Estimates, from a fitted model

# ML-estimated bulk modulus B [GPa]; ML-estimated formation enthalpy [eV/atom]
NaH2C3N2 (P21/c), 16.3 -0.02
LiScH2CS5, 18.7 -0.82
SrNiSi2O6, 108 -2.87
vanadium iridium oxide V3Ir3O, 299 -0.84
Eu6MoO12, 147 -3.24
Zn0.74Fe0.18Li0.0048Cu0.0752Ga1.99O4, 189 -2.11
NiCaSeO, 60 -1.69
CdSnSb2, 47.9 -0.05
lithium magnesium vanadium oxide Li2Mg4V8O25, 65 -2.56
SiAg2S3 (Cc), 54 -0.50
europium vanadium selenide EuVSe4, 40.9 -1.17
TeF2, 26.2 -1.66
La-Pt-Mg compound LaPtMg5, 54 -0.42
Ni2Mo3C0.3N0.7, 343 -0.20
Dy-Cr-Al compound Dy4CrAl12 (Im-3m), 91 -0.41
lanthanum beryllium antimonide LaBe4Sb12 (Im-3), 59 -0.20